cubic TiCa2O4 in Fd-3m, no. 227; ML-r²SCAN+U; mean linear CTE at room temperature: 7.9 10⁻⁶/K
amorphous Hf54Zr24Cu22 oxynitride with 38% N; ML-r²SCAN with HSE06's shift (remark: a learned potential made the glass; this method failed a lab check); predicted Tauc optical gap: 3.19 eV